Tl2Sb2O(PO4)2(010) (P21/c, No. 14) by ML-r2SCAN => E_vac − E_VBM 5.98 eV
LiPO2(10-11) (R-3m, No. 166) by ML-r2SCAN+rVV10 => E_vac − E_VBM 5.16 eV
RbBe4P3(10-14) (R-3m, No. 166) by ML-r2SCAN => E_vac − E_VBM 3.62 eV
Cs2ZrO3(110) (Cmcm, No. 63) by ML-r2SCAN => E_vac − E_VBM 3.28 eV
Mg2TiO4 (Fd-3m), (100) surface by ML-r2SCAN => E_vac − E_VBM 7.75 eV
ThNbN3(101) (Pnma, No. 62) by ML-r2SCAN => E_vac − E_VBM 4.87 eV
Li3GdP2 (P-3m1), (11-28) surface by ML-r2SCAN+rVV10 => E_vac − E_VBM 3.67 eV
Ta2Se3S6 (Cc), (010) surface by ML-r2SCAN+rVV10 => E_vac − E_VBM 5.35 eV